These calculated values have been blurred a little, so none is exact.

Within approximate DFT-r2SCAN, the formation energy of a vacancy for Re migration by the vacancy mechanism in Rh (Fm-3m, fcc, on Rh's site, paired with a vacancy of Rh) comes to about 1.87 eV.
The entry for a bilayer with PbI<sub>2</sub> on top of ZrNI records the approximate r2SCAN+rVV10 with HSE06 band edges barrier height for electrons going from ZrNI to PbI<sub>2</sub> as -0.1 eV.
Approximate r2SCAN (Ansatz, relaxing) predicts the segregation energy normalised per defect for a Σ5(310) grain boundary in Cu with C in hole 1 and C in hole 3 and C for its roomy atom, in a 2-fold cell to be -1.4 eV.
Next is the N<sub>O</sub>–Si<sub>Hf</sub> center in hafnium silicate (I4<sub>1</sub>/amd, #141), where approximate DFT-HSE06 puts the (1-/2-) charge transition level above the VBM at about 5.5 eV.
For the Mg<sub>B</sub>–Mg<sub>B</sub> center in zinc-blende boron nitride, approximate DFT-HSE06 gives the (0/1-) charge transition level above the VBM as 0.0 eV.
According to approximate r2SCAN+rVV10 with HSE06 band edges, the barrier height for holes going from BiOI to SnSe for a bilayer with SnSe on top of BiOI (remark: unreliable, as it has next to no gap; this method failed a lab check: barrier for holes) equals about -1.92 eV.
System: Y on Al's site next to a vacancy of N in wurtzite AlN (P63mc); functional: approximate PBE0; (1+/0) charge transition level above the VBM: 3.85 eV.
